| Formula | Space group | Functional | Cohesive energy [eV/atom] |
|---|---|---|---|
| La3NiAl3Ge2 | Cmmm | ML-DFT-r2SCAN | 4.58 |
| Sc15Mn5C19 | Cm | ML-r²SCAN+rVV10 | 6.35 |
| Hf2V5Co2Zn | P4/mbm | ML-DFT-r2SCAN | 4.82 |
| Zr4W2N3P3 | C2/c | ML-DFT-r2SCAN | 6.59 |
| ZrRh2Ge2 | I4/mmm | ML-DFT-r2SCAN | 5.58 |
| AgTaSe3 | Pnma | ML-DFT-r2SCAN | 4.27 |
| PdBBi | P-1 | ML-r²SCAN+rVV10 | 4.62 |
| Ge3RhPd2Al3 | P-62m | ML-DFT-r2SCAN | 4.46 |
| MnRu2Rh9 | P4/mmm | ML-DFT-r2SCAN | 5.47 |
| La3In3HfSe8 | R-3m | ML-r²SCAN+rVV10 | 4.80 |
| Ca3Al8 | Immm | ML-DFT-r2SCAN | 3.39 |
| YCu3S4 | I-42m | ML-DFT-r2SCAN | 4.28 |
| AgZrCu4 | F-43m | ML-DFT-r2SCAN | 4.11 |
| yttrium sesquichloride (Y2Cl3) | C2/m | ML-r²SCAN+rVV10 | 4.76 |
| CuTi(PO4)2 | P1 | ML-DFT-r2SCAN | 5.58 |
| BaSr5Pt20Si4 | P4/mmm | ML-DFT-r2SCAN | 5.63 |
| Ga2SnRuO4 | Cmmm | ML-DFT-r2SCAN | 4.73 |
| CuLa2Ni4As4O2 | I4/mmm | ML-DFT-r2SCAN | 4.88 |
| Na6CdHg2Pb3 | C2/m | ML-r²SCAN+rVV10 | 1.80 |
| Ti6Ni7La16 | Fm-3m | ML-DFT-r2SCAN | 4.43 |
| Ac7Ga5Tl | Cmcm | ML-DFT-r2SCAN | 3.69 |
| BaPb(ScO3)2 | R-3 | ML-DFT-r2SCAN | 5.76 |
| MgSiSe3 | R-3 | ML-DFT-r2SCAN | 3.61 |
| YScMnO5 | P4mm | ML-DFT-r2SCAN | 6.30 |